Estimates, from a fitted model

Columns: ML-estimated band gap [eV]; ML-estimated volume modulus [GPa]; ML-estimated Debye temperature θ_D [K]; ML-estimated heat of formation [eV/atom]; ML-estimated dielectric constant ε_∞
BaIn2PdS5: 1.7 47 228 -1.04 6.5
Gd2W3O12 (gadolinium tungstate): 4.4 73 295 -2.73 3.81
Cs2Cd3I8: 3.3 11 98.1 -1.04 3.74
Hg3AsSe4Cl: 2.2 29 144 -0.32 7.7
Te0.75Se0.25: 0.66 20 153 -0.04 19.7
Cu3NbS3.77Se0.23: 2.5 44 289 -0.71 5.7
LaCd4B3O10: 3.7 120 355 -2.28 3.42
Ge0.9Sn0.1Te: 0.62 35 206 -0.22 37.5
GaNbS4: 1.9 33 271 -0.95 6.7
Li2ZnPbSe4: 1.4 37 209 -0.82 6.4
Ga1.51Cu0.49S2.6: 2.5 61 322 -0.87 5.8
Bi0.5Sb1.5Se2.73S0.27: 1.0 34 175 -0.26 16.3
Ba2HfAl2ZnSe8: 2.7 34 208 -1.55 5.3
Al0.44Ga0.56As: 2.0 75 354 -0.51 9.5
cubic InAg9Se6 (P2_13): 0.74 52 151 -0.23 9.4
STe2Zn3: 2.4 62 251 -0.73 6.7